Estimated by a model fitted to DFT

ML-estimated r2SCAN+rVV10 predicts that Ag(111) on Na2O(110) (antifluorite structure) (remark: this method failed a lab check: a work of adhesion's change between two substrates) has an ideal work of separation (W_sep) of 0.8 J m⁻².
ML-estimated r2SCAN+rVV10 predicts that Fm-3m HfC(100) on Cmcm Fe3Al2Si4(021) has a separation work of 2.6 J m⁻².
ML-estimated r2SCAN+rVV10 predicts that TbMg(111) (Pm-3m) on GaSe(0001) (P-6m2) (remark: this method failed a lab check: work of separation) has a separation work of 1.6 J m⁻².
ML-estimated r2SCAN+rVV10 gives the CaF2(111)–Zn(0001) interface (remark: this method failed a lab check: a work of adhesion's change between two substrates) an ideal work of separation (W_sep) of 0.4 J m⁻².
ML-estimated r2SCAN+rVV10 predicts that Nb5N6(0001) (P63/mcm) on ZrCoBi(100) (F-43m) (remark: this method failed a lab check: work of separation) has a separation work of 2.1 J m⁻².
ML-estimated r2SCAN+rVV10 predicts that LaH2(111) (Fm-3m) on PtSi(101) (Pnma) has a separation work of 2.5 J m⁻².
ML-estimated r2SCAN+rVV10 gives the VSi-terminated V3Si(001)–Zr(0001) interface (remark: this method has passed no lab check, and failed one on pairs that react) an ideal work of separation (W_sep) of 4.2 J m⁻².
ML-estimated r2SCAN+rVV10 predicts that IrGe(011) (Pnma) on CsH(100) (Fm-3m) (remark: this method failed a lab check: work of separation) has a separation work of 1.1 J m⁻².
ML-estimated r2SCAN+rVV10 predicts that P4/mmm MnIr(110) on F-43m BeSe(110) (remark: this method failed a lab check: work of separation) has a separation work of 1.7 J m⁻².
ML-estimated r2SCAN+rVV10 gives Pt3Te4(0001) (R-3m) on ThSe(100) (Fm-3m) a separation work of 1.2 J m⁻².
ML-estimated r2SCAN+rVV10 predicts that C2/m Pt3Si(10-1) on P-6m2 TaN(11-20) has a separation work of 3.5 J m⁻².
ML-estimated r2SCAN+rVV10 predicts that Ti3Al(0001) (P63/mmc) on MoS2(0001) (P63/mmc) (remark: this method failed a lab check: work of separation) has a separation work of 1.7 J m⁻².
ML-estimated r2SCAN+rVV10 gives Fm-3m Ir(110) on P4/nmm SnO(001) (remark: this method failed a lab check: work of separation) a separation work of 2.3 J m⁻².
ML-estimated r2SCAN+rVV10 predicts that ZrC(100) (Fm-3m) on PdAs2(110) (Pa-3) has a separation work of 1.7 J m⁻².
ML-estimated r2SCAN+rVV10 predicts that ZrIr3(100) (Pm-3m) on SrMg2Sb2(0001) (P-3m1) (remark: this method failed a lab check: work of separation) has a separation work of 2.9 J m⁻².
ML-estimated r2SCAN+rVV10 predicts that NbAu2(10-10) (P6/mmm) on Sr2Nb5O9(001) (P4/mmm) has a separation work of 2.5 J m⁻².
ML-estimated r2SCAN+rVV10 predicts that Ba3V2O8(0001) (R-3m) on K3Sb(0001) (P63/mmc) has a separation work of 0.9 J m⁻².
ML-estimated r2SCAN+rVV10 predicts that ZrSiS(001) (P4/nmm) on Ba2NF(10-14) (R-3m) (remark: this method failed a lab check: work of separation) has a separation work of 0.8 J m⁻².
ML-estimated r2SCAN+rVV10 gives W(110) (Im-3m) on GdScO3(001) (Pnma) (remark: this method failed a lab check: work of separation) a separation work of 2.7 J m⁻².
ML-estimated r2SCAN+rVV10 gives the MgCO3(10−14)–Al(001) interface (remark: this method failed a lab check: a work of adhesion's change between two substrates) an ideal work of separation (W_sep) of 0.3 J m⁻².
ML-estimated r2SCAN+rVV10 predicts that NiB(010) (Cmcm) on TiC(100) (Fm-3m) has a separation work of 2.6 J m⁻².
ML-estimated r2SCAN+rVV10 gives La(0001) (P63/mmc) on MgGeO3(110) (C2/c) (remark: this method failed a lab check: work of separation) a separation work of 1.1 J m⁻².
ML-estimated r2SCAN+rVV10 predicts that RbHoO2(0001) (R-3m) on PtS2(0001) (P-3m1) has a separation work of 0.4 J m⁻².
ML-estimated r2SCAN+rVV10 predicts that NbTe4(111) (P4/mcc) on TiB(210) (Pnma) has a separation work of 2.3 J m⁻².
ML-estimated r2SCAN+rVV10 predicts that CrN(100) (Fm-3m) on OsP2(101) (Pnnm) has a separation work of 1.9 J m⁻².
ML-estimated r2SCAN+rVV10 predicts that Ag3PSe4(010) (Pmn21) on MgBr2(0001) (P-3m1) has a separation work of 0.2 J m⁻².
ML-estimated r2SCAN+rVV10 predicts that Al(100) (Fm-3m) on RbYS2(10-14) (R-3m) (remark: this method failed a lab check: work of separation) has a separation work of 0.4 J m⁻².
ML-estimated r2SCAN+rVV10 predicts that Nb2GaC(0001) (P63/mmc) on CuAu(101) (P4/mmm) has a separation work of 3.9 J m⁻².
ML-estimated r2SCAN+rVV10 predicts that MgAl2Se4(0001) (R-3m) on Ag2BaS2(0001) (P-3m1) has a separation work of 0.4 J m⁻².
ML-estimated r2SCAN+rVV10 predicts that HfB2(10-11) (P6/mmm) on VB(010) (Cmcm) has a separation work of 5.3 J m⁻².
ML-estimated r2SCAN+rVV10 gives Nb5Si3(101) (I4/mcm) on Pd2Ge(11-21) (P-62m) a separation work of 3.6 J m⁻².
ML-estimated r2SCAN+rVV10 predicts that Pd4Se(100) (P-421c) on Al4C3(0001) (R-3m) (remark: this method failed a lab check: work of separation) has a separation work of 2.3 J m⁻².